# Machine-learning estimates for materials that may not exist

[ML-HSE06] InGa3N4 in P-43m, Ge on Ga's site (remark: further charges may be stable): transition level above valence band (+1/0) = 2.11 eV
[ML-HSE06] monoclinic Ba3Te4Se2S9 in Cc, monoclinic, sulfur interstitial (remark: further charges may be stable): transition level above valence band (+1/0) = 0.49 eV
[ML-r2SCAN with HSE06 band edges] tetragonal Zr3SiO8 in I-42m, tetragonal, antimony-for-silicon substitution (remark: further charges may be stable): transition level above valence band (+1/0) = 4.03 eV
[ML-HSE06] triclinic SrBe4Co2Si2O11 in P-1, triclinic, fluorine-for-oxygen substitution (remark: further charges may be stable): transition level above valence band (+1/0) = 3.83 eV
[ML-r2SCAN+rVV10 with HSE06 band edges] Cs3Sc3Ge8Te13S in Ima2, Te vacancy (remark: further charges may be stable): transition level above valence band (+1/0) = 0.59 eV
[ML-r2SCAN with HSE06 band edges] AgRhS2 in R-3m, Br on S's site (remark: further charges may be stable): transition level above valence band (+1/0) = 1.54 eV
[ML-DD-RSH-CAM] orthorhombic SrBi2Ta2O9 in Cmc21, orthorhombic, lithium-for-strontium substitution (remark: further charges may be stable): transition level above valence band (+1/0) = 1.06 eV
[ML-HSE06] orthorhombic AgInSe2, indium-on-selenium antisite defect (remark: further charges may be stable): transition level above valence band (+1/0) = 0.93 eV
[ML-r2SCAN+rVV10 with HSE06 band edges] trigonal SrBa2S3 in P-3m1, trigonal, vacancy on the sulfur sublattice (remark: further charges may be stable): transition level above valence band (+1/0) = 2.97 eV
[ML-HSE06] triclinic K3AlAs2 in P-1, triclinic, tungsten-for-aluminum substitution (remark: further charges may be stable): transition level above valence band (+1/0) = 0.92 eV
[ML-HSE06] orthorhombic Rb2Li14Pb3O14 in Immm, orthorhombic, nitrogen-for-oxygen substitution (remark: further charges may be stable): transition level above valence band (+1/0) = 1.13 eV
[ML-r2SCAN with HSE06 band edges] trigonal Pb2(BO3)Br in P321, trigonal, nitrogen-for-oxygen substitution (remark: further charges may be stable): transition level above valence band (+1/0) = 0.49 eV
[ML-r2SCAN+rVV10 with HSE06 band edges] MgBeZn2Se4 in I-42m, V on Mg's site (remark: further charges may be stable): transition level above valence band (+1/0) = 1.57 eV
[ML-r2SCAN with HSE06 band edges] AgLiO2 in C2/m, interstitial H (remark: further charges may be stable): transition level above valence band (+1/0) = 1.42 eV
[ML-DD-RSH-CAM] M'-type GdTaO4, tantalum-on-gadolinium antisite defect (remark: further charges may be stable): transition level above valence band (+1/0) = 5.60 eV
[ML-PBE0] monoclinic ZrO2 in P21/c, monoclinic, oxygen interstitial (remark: further charges may be stable): transition level above valence band (+1/0) = 1.25 eV
[ML-r2SCAN+rVV10 with HSE06 band edges] MgCdS2 in Pmn21, interstitial S (remark: further charges may be stable): transition level above valence band (+1/0) = 0.58 eV
[ML-HSE06] orthorhombic Mg4N2S in Cmcm, orthorhombic, nitrogen-on-magnesium antisite defect (remark: further charges may be stable): transition level above valence band (+1/0) = 1.34 eV
[ML-r2SCAN with HSE06 band edges] BaO in Fm-3m, interstitial H (remark: further charges may be stable): transition level above valence band (+1/0) = 2.95 eV
[ML-r2SCAN+rVV10 with HSE06 band edges] tetragonal InAlP2 in P-4m2, tetragonal, phosphorus-on-indium antisite defect (remark: further charges may be stable): transition level above valence band (+1/0) = 1.28 eV
[ML-HSE06] trigonal MgZnSeS in P3m1, trigonal, arsenic-for-selenium substitution (remark: further charges may be stable): transition level above valence band (+1/0) = 0.46 eV
[ML-r2SCAN with HSE06 band edges] monoclinic Ca2P2S6 in P21/c, monoclinic, fluorine-for-sulfur substitution (remark: further charges may be stable): transition level above valence band (+1/0) = 1.86 eV
[ML-r2SCAN with HSE06 band edges] MgV2O6 in Pbcn, interstitial H (remark: further charges may be stable): transition level above valence band (+1/0) = 2.52 eV
[ML-DD-RSH-CAM] tetragonal Hg3MgS4 in I-42m, tetragonal, vacancy on the sulfur sublattice (remark: further charges may be stable): transition level above valence band (+1/0) = 1.48 eV
[ML-DD-RSH-CAM] tetragonal HfSi2N4 in I4mm, tetragonal, niobium-for-hafnium substitution (remark: further charges may be stable): transition level above valence band (+1/0) = 2.45 eV
[ML-HSE06] CsCaPS4 in P21/m, Cs on S's site (remark: further charges may be stable): transition level above valence band (+1/0) = 2.29 eV
[ML-r2SCAN with HSE06 band edges] monoclinic CsRbAgBi in P21/m, monoclinic, vacancy on the bismuth sublattice (remark: further charges may be stable): transition level above valence band (+1/0) = 1.23 eV
[ML-HSE06] Tb2S3 in Pnma, F on S's site (remark: further charges may be stable; 4f levels left out): transition level above valence band (+1/0) = 1.26 eV
[ML-HSE06] monoclinic Sr3RuO5 in C2/c, monoclinic, oxygen interstitial (remark: further charges may be stable): transition level above valence band (+1/0) = 0.27 eV
[ML-HSE06] Pb2Bi2Se5 in P-3m1, Te on Bi's site (remark: further charges may be stable): transition level above valence band (+1/0) = 0.86 eV
[ML-DD-RSH-CAM] rhombohedral ZnGeO3 in R3c, rhombohedral, arsenic-for-germanium substitution (remark: further charges may be stable): transition level above valence band (+1/0) = 4.67 eV
[ML-DD-RSH-CAM] tetragonal Ti2Fe4GaAs in P4/mmm, tetragonal, vacancy on the arsenic sublattice (remark: further charges may be stable): transition level above valence band (+1/0) = 0.65 eV